Surrogate-model predictions

The first-neighbour pair formed by a single Cu atom replacing In and an interstitial Co atom in CuAu-I ordered InGaAs2 [P-4m2] (an ordered alloy) was studied in ML-HSE06, where its reaction energy gain for Cu_In(-2) + Co_i(+1) → Cu_In–Co_i(-1) equals 0.97 eV.
Within ML-HSE06, a nearest-neighbor pair of Nb substituting for Zr and In substituting for Zr in monoclinic ZrO2 is found to have a binding energy (positive if they attract) (In_Zr(0) + Nb_Zr(+1) → In_Zr–Nb_Zr(+1)) of 0.13 eV.